Surrogate-model predictions

| Compound | Theory | Remark | Work of separation [J/m²] |
|---|---|---|---|
| tetragonal WSi₂(001)/cubic V(111) junction | estimated r²SCAN+rVV10 | - | 5.05 |
| hexagonal SrPd₅(101̄0)/hexagonal Nb₃Se₄(101̄0) junction | estimated r²SCAN+rVV10 | - | 2.09 |
| I-42d CdGeAs2(110) on P-3m1 SrMg2N2(10-11) | estimated r²SCAN+rVV10 | - | 0.7 |
| monoclinic Pt₃Si(110)/orthorhombic AlInN₂(010) [wurtzite (10-10)] junction | estimated r²SCAN+rVV10 | this method failed a lab check: work of separation | 2.7 |
| Fm-3m CsH(110) on Pnma GdGaO3(001) | estimated r²SCAN+rVV10 | - | 0.61 |
| cubic PrHg(110)/cubic Ag₂O(110) junction | estimated r²SCAN+rVV10 | this method failed a lab check: work of separation | 3.84 |
| Os(0001) on top of Mn5Si3-type Ti₅Si₃(101̄0) | estimated r²SCAN+rVV10 | this method has passed no lab check, and failed one on pairs that react | 5.52 |
| orthorhombic NiGe(001)/SiO₂(110) (I4̄2d) junction | estimated r²SCAN+rVV10 | this method failed a lab check: work of separation | 1.26 |
| cubic Pd₃Sn(111)/TaN(101̄0) (P6̄m2) junction | estimated r²SCAN+rVV10 | - | 1.72 |
| Au(001) on SrF2(111) (fluorite structure) | estimated r²SCAN+rVV10 | this method failed a lab check: a work of adhesion's change between two substrates | 0.48 |
| Pb(001) on top of Ti-ended 211 MAX-type Ti₂GaC(0001) | estimated r²SCAN+rVV10 | this method has passed no lab check, and failed one on pairs that react | 2.59 |
| orthorhombic Zr₂Se(100)/cubic LuS(100) junction | estimated r²SCAN+rVV10 | - | 1.34 |
| Ni(111) on top of orthorhombic perovskite-type CaSnO₃(001) | estimated r²SCAN+rVV10 | this method failed a lab check: a work of adhesion's change between two substrates | 2.12 |
| tetragonal ZrH₂(101)/monoclinic As₂S₃(010) junction | estimated r²SCAN+rVV10 | this method failed a lab check: work of separation | 1.07 |
| P6222 NbSi2(10-10) on Fm-3m NbC(100) | estimated r²SCAN+rVV10 | - | 2.4 |
| cubic YN(100)/orthorhombic GeS(100) junction | estimated r²SCAN+rVV10 | - | 0.84 |